Bi1 Er1 S3 (space group P-1) / ML-PBE0 / static k value 27.8